Estimates from a network trained on simulations (not calculations)

When a fcc Au(111)/hexagonal BaAgP(0001) junction is calculated with ML-r2SCAN+rVV10 (remark: this method failed a lab check), the ideal work of separation (W$_{sep}$) is 1.1 J/m^2.
When a cubic NbO(100)/cubic SiGe(110) junction is calculated with ML-r2SCAN+rVV10 (remark: this method failed a lab check), the ideal work of separation (W$_{sep}$) is 3.0 J/m^2.
When a trigonal HfS$_{2}$(0001)/trigonal Tm$_{2}$O$_{2}$S(0001) junction is calculated with ML-r2SCAN+rVV10 (remark: this method failed a lab check), the ideal work of separation (W$_{sep}$) is 0.4 J/m^2.
When a hexagonal SrAg$_{5}$(0001)/cubic CeO$_{2}$(110) junction is calculated with ML-r2SCAN+rVV10 (remark: this method failed a lab check), the ideal work of separation (W$_{sep}$) is 1.2 J/m^2.
When a trigonal GaAsO$_{4}$(01$\bar{1}$2)/cubic Ge(100) junction is calculated with ML-r2SCAN+rVV10 (remark: this method failed a lab check), the ideal work of separation (W$_{sep}$) is 1.2 J/m^2.
We ran ML-r2SCAN+rVV10 on a post-perovskite CaPtO$_{3}$(010)/hexagonal AuSn(10$\bar{1}$1) junction (remark: this method failed a lab check) and found that its ideal work of separation (W$_{sep}$) is 1.9 J/m^2.
We ran ML-r2SCAN+rVV10 on a cubic TaN(100)/InSe(0001) (P6$_{3}$/mmc) junction (remark: this method failed a lab check) and found that its ideal work of separation (W$_{sep}$) is 0.8 J/m^2.
When an orthorhombic FeP$_{2}$(101)/rhombohedral Ba$_{3}$Nb$_{2}$O$_{8}$(01$\bar{1}$2) junction is calculated with ML-r2SCAN+rVV10 (remark: this method failed a lab check), the ideal work of separation (W$_{sep}$) is 1.0 J/m^2.
When a proustite Ag$_{3}$AsS$_{3}$(11$\bar{2}$0)/ε-GaSe(0001) junction is calculated with ML-r2SCAN+rVV10 (remark: this method failed a lab check), the ideal work of separation (W$_{sep}$) is 0.3 J/m^2.
We ran ML-r2SCAN+rVV10 on a triclinic HfZrO$_{4}$(110) [baddeleyite (110)]/orthorhombic GeS(100) junction (remark: this method failed a lab check) and found that its ideal work of separation (W$_{sep}$) is 0.8 J/m^2.
When a tetragonal Sn(101)/orthorhombic Ta$_{5}$B$_{6}$(010) junction is calculated with ML-r2SCAN+rVV10 (remark: this method failed a lab check), the ideal work of separation (W$_{sep}$) is 2.7 J/m^2.
We ran ML-r2SCAN+rVV10 on a rhombohedral ZnGeO$_{3}$(0001)/trigonal Pd$_{3}$P$_{2}$S$_{8}$(0001) junction, lattice match 2 (remark: this method failed a lab check) and found that its ideal work of separation (W$_{sep}$) is 0.3 J/m^2.
We ran ML-r2SCAN+rVV10 on a cubic CuI(110)/orthorhombic NiSi(111) junction (remark: this method failed a lab check) and found that its ideal work of separation (W$_{sep}$) is 1.1 J/m^2.
We ran ML-r2SCAN+rVV10 on a zinc-blende ZnTe(110)/tetragonal Hf$_{3}$Si$_{2}$(100) junction (remark: this method failed a lab check) and found that its ideal work of separation (W$_{sep}$) is 1.9 J/m^2.
When a hexagonal Zr(10$\bar{1}$0)/tetragonal Sr$_{4}$As$_{2}$O(001) junction is calculated with ML-r2SCAN+rVV10 (remark: this method failed a lab check), the ideal work of separation (W$_{sep}$) is 1.4 J/m^2.
When a cubic ScS(100)/tetragonal BiOI(001) junction is calculated with ML-r2SCAN+rVV10 (remark: this method failed a lab check), the ideal work of separation (W$_{sep}$) is 0.4 J/m^2.
We ran ML-r2SCAN+rVV10 on a monoclinic Te$_{2}$O$_{5}$(100)/tetragonal ZnGa$_{2}$Te$_{4}$(001) junction (remark: this method failed a lab check) and found that its ideal work of separation (W$_{sep}$) is 1.2 J/m^2.
When a cubic MgSe(100)/β-TeO$_{3}$(0001) junction, lattice match 2 is calculated with ML-r2SCAN+rVV10 (remark: this method failed a lab check), the ideal work of separation (W$_{sep}$) is 2.2 J/m^2.
We ran ML-r2SCAN+rVV10 on a cubic SrO(100)/cubic BaSe(100) junction (remark: this method failed a lab check) and found that its ideal work of separation (W$_{sep}$) is 0.5 J/m^2.
When a tetragonal Sr$_{3}$Ti$_{2}$O$_{7}$(001)/rhombohedral GeTe(11$\bar{2}$0) junction is calculated with ML-r2SCAN+rVV10 (remark: this method failed a lab check), the ideal work of separation (W$_{sep}$) is 0.5 J/m^2.
We ran ML-r2SCAN+rVV10 on a cubic CoSi(110)/cubic LaSb(100) junction (remark: this method failed a lab check) and found that its ideal work of separation (W$_{sep}$) is 1.6 J/m^2.
We ran ML-r2SCAN+rVV10 on an antifluorite Mg$_{2}$Si(111)/orthorhombic GeSe(100) junction (remark: this method failed a lab check) and found that its ideal work of separation (W$_{sep}$) is 0.6 J/m^2.
When a monoclinic SrNb$_{2}$O$_{6}$(101)/P-AuBr(001) junction is calculated with ML-r2SCAN+rVV10 (remark: this method failed a lab check), the ideal work of separation (W$_{sep}$) is 0.3 J/m^2.
When a monoclinic NbSb$_{2}$(10$\bar{1}$)/tetragonal Sr$_{4}$P$_{2}$O(001) junction is calculated with ML-r2SCAN+rVV10 (remark: this method failed a lab check), the ideal work of separation (W$_{sep}$) is 0.7 J/m^2.